Properties predicted by machine learning for real and hypothetical materials (not first-principles results):

* Zr₂HfMg (P4/mmm), Zr–Mg exchange defect, charge: 0: ML-r²SCAN energy cost of swapping two nearby atoms 0.4 eV
* Ag₃Ni₁₂GaSc₄Y₁₂ (Cmcm), Ni–Ag exchange defect, charge: 0: ML-r²SCAN energy cost of swapping two nearby atoms 0.3 eV